Machine-learning estimates for real and hypothetical materials (not calculations).

Within ML-r²SCAN+rVV10, Se0.63Ag0.28Te0.09 glass (remark: a learned potential made the glass) is found to have a Young's modulus of 28.4 GPa.
Within ML-r²SCAN+rVV10, Y0.75Al0.25Ox glass (remark: a learned potential made the glass) is found to have a Young's modulus of 116 GPa.
Within ML-r²SCAN+rVV10, Al0.83Zr0.17O1.58 glass (remark: a learned potential made the glass) is found to have a Young's modulus of 155 GPa.
Within ML-r²SCAN+rVV10, Co0.45N0.24Zr0.19Sc0.12 glass (ρ = 2.620 g/cm³) (remark: a learned potential made the glass) is found to have a Young's modulus of 179 GPa.
silicon aluminum oxynitride glass (Si0.79Al0.21O0.758N0.758) was studied in ML-r²SCAN+rVV10 (remark: a learned potential made the glass), where its Young's modulus equals 171 GPa.
Te0.69Sb0.18Ge0.13 glass was studied in ML-r²SCAN+rVV10 (remark: a learned potential made the glass), where its Young's modulus equals 21.1 GPa.
Within ML-r²SCAN+rVV10, Ta0.67Hf0.16Te0.11Nb0.06O2.37 glass (remark: a learned potential made the glass) is found to have a Young's modulus of 91 GPa.
Within ML-r²SCAN+rVV10, amorphous Ga83Ca17 oxynitride with 17% N (remark: a learned potential made the glass) is found to have a Young's modulus of 107 GPa.